ML estimates for possibly hypothetical materials.

Formula & Space group & Theory & ε2^inter(1 eV) \\
\hline
In8Ag3Ba3 & Immm, no. 71 & ML-r²SCAN & 35.3 \\
Au3Fe2In2Zr10 & R-3m, no. 166 & ML-r²SCAN & 41.1 \\
Nb5Ag4Pt & P4/mmm & ML-r²SCAN & 40.5 \\
RhIrBi4GaMn3 & C2/m, no. 12 & ML-r2SCAN+rVV10 & 31.1 \\